# Output of a DFT surrogate for real and hypothetical materials (not simulated directly)

Q: What does ML-r2SCAN with hybrid band edges give for amorphous Hf0.6Ta0.4O1.6N0.4 on monolayer WS2 (remark: a learned potential made the glass; this method failed a lab check)?
A: The CBO (insulator relative to the semiconductor) is 0.96 eV.

Q: What does ML-r2SCAN give for ErHf3N4 in Pm-3m?
A: The electrical resistivity at 300 K is 14.2 uOhm cm.

Task: estimate the ML-RPBE result for the (011) surface of TcZn₅Al in No. 71.
Answer: adsorption energy of atomic chlorine at the GGA-RPBE level -1.31 eV

Q: What does ML-r2SCAN+U give for aluminum copper ruthenium oxide (AlCu$_{4}$Ru$_{2}$O$_{12}$) in Cm, no. 8?
A: The plasma frequency ω$_{p}$ is 0.91 eV.